Estimated by a model fitted to DFT

1. HfSiO4 [I41/amd], nitrogen interstitial migration, zircon-type, +1 charge state: ML-HSE06 migration barrier 2.18 eV
2. GaAs [F-43m], chromium interstitial migration, zinc-blende, +2 charge state: ML-HSE06 migration barrier 0.91 eV
3. SiC [P63mc], carbon-vacancy-assisted migration of carbon-site bismuth, 4H, -1 charge state: ML-predicted r2SCAN migration barrier 4.75 eV
4. Y2O3 [Ia-3], boron interstitial migration, bixbyite, +3 charge state: ML-r2SCAN migration barrier 2.02 eV
5. Sc2O3 [Ia-3], tellurium interstitial migration, bixbyite, +6 charge state: ML-r2SCAN migration barrier 2.94 eV
6. GeO2 [P42/mnm], Mn migration by the interstitial mechanism, rutile, charge +3: ML-predicted HSE06 migration barrier 0.88 eV
7. BeO [P63mc], carbon interstitial migration, wurtzite, neutral: surrogate r2SCAN migration barrier 1.77 eV
8. ZrO2 [P21/c], ruthenium interstitial migration, monoclinic, +2 charge state: ML-HSE06 migration barrier 3.45 eV
9. ZnTe [F-43m], phosphorus interstitial migration, zinc-blende, neutral: estimated r2SCAN migration barrier 0.55 eV
10. HfO2 [Pca21], N migration by the vacancy mechanism, polar orthorhombic, on O's site, paired with a vacancy of O, charge +1: surrogate r2SCAN migration barrier 1.25 eV
11. Al2O3 [R-3c], carbon interstitial migration, corundum, neutral: surrogate r2SCAN migration barrier 2.59 eV
12. GaP [F-43m], yttrium interstitial migration, zinc-blende, +1 charge state: ML-estimated r2SCAN migration barrier 1.41 eV